Within ML-r²SCAN+rVV10, LaW2As5 in No. 164 is found to have a rigidity modulus of 66 GPa. Within ML-DFT-r2SCAN, Rb10Li2Ag3Pd5F30 in No. 225 is found to have a bulk modulus K of 48.0 GPa. Within ML-r²SCAN+rVV10, I-42d CdSiAs2(110) on Pnma Ca3SiO(100) (remark: this method failed a lab check) is found to have a work of separation W_sep of 1.40 J m-2. amorphous Ge36As24Se40 was studied in ML-r²SCAN with HSE06's shift (remark: a learned potential made the glass; this method failed a lab check), where its predicted Tauc gap energy ET equals 0.94 eV. C5H7BrO2Pd in No. 2 was studied in ML-r²SCAN+rVV10, where its hole mass equals 7.3 mₑ. Lu3Cu3Ag3Se4S8 in P-31m was studied in ML-DFT-HSE06, where its predicted band gap Eg equals 0.00 eV. Within ML-DFT-r2SCAN, Ag2Ga2SeS3 in C2 is found to have a clamped-ion permittivity ε∞ computed with the r2SCAN functional of 6.60. the junction between β-Al0.75In0.5Ga0.75O3 and β-AlIn0.25Ga0.75O3, (001) orientation, at the in-plane lattice constant of β-AlGaO3 was studied in an ML model of a dielectric-dependent hybrid+SOC (remark: this method failed a lab check), where its CBO (β-AlIn0.25Ga0.75O3 relative to β-Al0.75In0.5Ga0.75O3) equals 0.58 eV. the junction between SiGe (Ge fraction 0.84375) and Si, (001) orientation, at the in-plane lattice constant of Si0.1875Ge0.8125 was studied in ML-HSE06+SOC (remark: this method failed a lab check), where its CBO (Si relative to Si0.15625Ge0.84375) equals -0.77 eV. a film of VAu2 on Ge (001) was studied in ML-r²SCAN with HSE06 band edges (remark: this method failed a lab check), where its φBn equals 0.63 eV. Within ML-r²SCAN+rVV10, RbTaOI4 in No. 5 is found to have a predicted band gap Eg of 1.32 eV. Within ML-DFT-r2SCAN, In7HfO12 in No. 148 is found to have an electrical resistivity at 300 K of 17.3 μΩ·cm.